# Learned estimates of DFT results for real and hypothetical materials (not calculations)

Compound; Symmetry; System; Theory; Remark; Result
rhombohedral Sr₇NdGe₁₂O₂₄Se₂; R3m; (01-12) facet; ML-r2SCAN meta-GGA; -; surface formation energy 0.7 J/m2
Fd-3m C(100) on P-3m1 BaMg2Bi2(10-11); -; -; ML-r2SCAN+rVV10; this method failed a lab check; work of separation W_sep 1.3 J/m2
film of BaSnO₃(100) [Pm-3m] on PbS(100) [Pnma]; -; -; ML-r2SCAN+rVV10; this method failed a lab check; work of separation W_sep 0.9 J/m2
hexagonal NdZnSi; P-6m2; interchange of one Nd atom and one Zn atom, charge: 0; ML-r2SCAN meta-GGA; -; antisite pair formation energy (nearby sites) 4.2 eV